To the reader: each result here is what a machine-learned model estimates the named functional would give, not a calculation or measurement. Some random noise has been added.

With exchange and correlation described by ML-HSE06, the interstitial binding energy (relative to the existing neutral cluster and a distant neutral interstitial, positive if bound) for Ge containing one Nb atom in an interstitial position attached to the vacancy-centred B4V cluster is 5.1 eV.
Going by ML-HSE06, the pair dissociation energy (energy needed to split the neutral pair into isolated neutral defects) for Br occupying one Ge site adjacent to Sb substituting for Ge in germanium should be about 1.62 eV.
For the vacancy-centred NAlV cluster in silicon, we find the ML-HSE06 full dissociation energy (cost of separating the cluster into a vacancy and individual dopants, all neutral) to be 3.9 eV.
For the binding energy of the added interstitial of Mo at an interstitial site added to a vacancy decorated with one In on adjacent substitutional sites in germanium (remark: all defects neutral), ML-HSE06 yields 2.38 eV.
Within ML-HSE06, the total neutral-cluster binding energy for the vacancy-centred Te2In2V cluster in Si (Fd-3m) comes to 8.3 eV.
The ML-HSE06 data give the pair binding energy (neutral charge states, negative if unbound) for the 1NN complex of a single Na interstitial with the Ga-on-Ge substitution in SiGe, ordered as zinc blende (the real alloy is random) as 1.7 eV.
For a system consisting of a cluster of four C substituted next to a vacancy in Si (Fd-3m) (remark: all defects neutral), the ML-HSE06 cumulative binding energy is 2.2 eV.
The value we adopt for the ML-HSE06 pair stabilization energy (energy saved by combining two neutral defects into a neutral complex) of the nearest-neighbour pair of Fe at an interstitial site and substitutional Se on the Si site in silicon is about 0.7 eV.
